Surrogate-model predictions

Calculations on a Fe–P defect pair (Fe_In–P_O) in bixbyite indium oxide with estimated hybrid DFT (HSE06) yield a binding energy of the complex (Fermi level at the conduction band minimum, > 0 is attractive) of 0.43 eV.
With ML-predicted hybrid DFT (HSE06), we obtain for a Fe–Sc defect pair (Fe_Al–Sc_Al) in alpha-alumina a binding energy of the complex (Fe_Al (q = -1) + Sc_Al (q = 0) ⇌ (Fe_Al-Sc_Al) (q = -1), > 0 is attractive) of 0.24 eV.
Calculations on a Ga–Pd defect pair (Ga_Si–Pd_Si) in diamond cubic silicon with surrogate hybrid DFT (HSE06) yield a binding energy of the complex (Ga_Si (q = -1) + Pd_Si (q = +1) ⇌ (Ga_Si-Pd_Si) (q = 0), > 0 is attractive) of 0.8 eV.
With ML-hybrid DFT (HSE06), we obtain for F on N's site next to interstitial Fe in wurtzite GaN [P63mc] a binding energy of the complex (F_N (q = 0) + Fe_i (q = +1) ⇌ (F_N-Fe_i) (q = +1), > 0 is attractive) of 0.77 eV.